Machine-learning estimates, not calculations

Calculations on the chromium–tungsten complex (Cr_{i}–W_{Hf}) in monoclinic HfO2 with ML-predicted HSE06 (remark: shallow levels aren't counted) yield a transition level below conduction band (-2/-3) of 0.25 eV.